Estimates, from a fitted model

For each compound: ML-estimated atomic volume [Å³]; ML-estimated thermal conductivity [W/mK]
Na6Cd16Co7 (Fm-3m) | 20.4, 16.6
K2ZnFeF7 | 13.99, 2.69
Te2PdBr | 26.5, 3.13
BiHgBrO2 | 19.89, 0.81
Ca9Cu2Ni4O14 | 12.36, 2.77
LuP2Ru2 | 15.01, 21.5
NaSbP2F12 | 15.39, 1.04
LiPb2Ru (Fm-3m) | 19.20, 14.5
Se26H16 | 19.45, 1.46
CeAl9Co2 | 16.69, 23.6
SrBF5 | 12.55, 2.21
Sc2Zn2CdSeS5 | 21.6, 1.97
SrTl3 | 29.2, 26.6
PPd5 | 14.48, 24.2
Y2InSbN4 (Pmn2_1) | 15.19, 3.96
Na2ZnF4 | 12.51, 2.57
Hf3Mn2Ge6 | 16.27, 6.0
CaGe2S0.03O4.97 | 11.31, 5.3
CdSi5H7SeIN2 | 17.42, 1.73
Yb3Sn2Ru2 | 21.6, 3.54
Sr0.84Ni0.16Se | 27.9, 1.46
Ca2Nb3Co2Bi9O26 | 13.81, 0.92
PrSi2Pd | 18.66, 21.0
LaAl3(BO3)4 (R32) | 9.24, 6.8
Na5HoSn2TeO11 | 12.84, 1.81
Ag2Mn3Se4O12 (C2/c) | 14.18, 1.25
TaMnGe | 14.69, 5.7
MgFe2As2H8O13 | 9.77, 2.68
SrAl2Ge2O8 | 14.34, 2.69
VAuClF3 | 16.38, 1.09
CdBiSe2Cl (C2/m) | 26.0, 0.63
Na2SrCoP2O9 | 12.04, 2.02